compound; theory; ideal work of separation (unrelaxed) [J m-2]
monolayer ZrS2 on Y(0001); ML-r2SCAN+rVV10; 3.01
TaN(100)/monolayer WSe2 contact; ML-r2SCAN+rVV10; 1.13
monolayer antimonene on Pd(111); ML-r2SCAN+rVV10; 2.09
W(110)/monolayer MoS2 contact; ML-r2SCAN+rVV10; 1.91
monolayer PdSe2 on Os(10-10); ML-r2SCAN+rVV10; 4.60
monolayer Bi2Te3 on Hf(10-10); ML-r2SCAN+rVV10; 3.95
RuO2(110)/monolayer Bi2Se3 contact; ML-r2SCAN+rVV10; 0.40
Ru(10-11)/monolayer PtSe2 contact; ML-r2SCAN+rVV10; 2.15
TaN(110)/monolayer PtS2 contact; ML-r2SCAN+rVV10; 4.00
Ti2CCl2/monolayer SnSe2 contact; ML-r2SCAN+rVV10; 0.23
monolayer GeS on PtTe; ML-r2SCAN+rVV10; 0.35
Sb(01-12)/monolayer MoTe2 contact; ML-r2SCAN+rVV10; 0.37
Zn(10-10)/monolayer PtSe2 contact; ML-r2SCAN+rVV10; 0.50
Zn(0001)/monolayer SnS contact; ML-r2SCAN+rVV10; 0.54
monolayer SnSe on PdBi2; ML-r2SCAN+rVV10; 0.46
VS2/monolayer HfSe2 contact; ML-r2SCAN+rVV10; 0.27
Td-WTe2/monolayer WSi2N4 contact; ML-r2SCAN+rVV10; 0.27
monolayer h-BN on Ir(111); ML-r2SCAN+rVV10; 0.44
Au(110)/monolayer GeS contact; ML-r2SCAN+rVV10; 1.08
Rh(100)/monolayer PtTe2 contact; ML-r2SCAN+rVV10; 2.18
Ru(0001)/monolayer TiS3 contact; ML-r2SCAN+rVV10; 3.02
Ir(110)/monolayer MoSi2N4 contact; ML-r2SCAN+rVV10; 0.77
TiTe2/monolayer ZrS2 contact; ML-r2SCAN+rVV10; 0.26
Ir(100)/monolayer SnS contact; ML-r2SCAN+rVV10; 2.86
Ir(110)/monolayer MoSSe (Se side down) contact; ML-r2SCAN+rVV10; 1.68
Sn(101)/monolayer PtS2 contact; ML-r2SCAN+rVV10; 0.48
Au(110)/monolayer MoTe2 contact; ML-r2SCAN+rVV10; 0.91
monolayer HfSe2 on Bi(0001); ML-r2SCAN+rVV10; 0.29
Al(111)/monolayer MoSi2N4 contact; ML-r2SCAN+rVV10; 0.32
Ag(110)/monolayer BiOI contact; ML-r2SCAN+rVV10; 0.52
Tl(10-10)/monolayer phosphorene contact; ML-r2SCAN+rVV10; 0.48
Au(111)/monolayer α-In2Se3 (tetrahedral In down) contact; ML-r2SCAN+rVV10; 0.51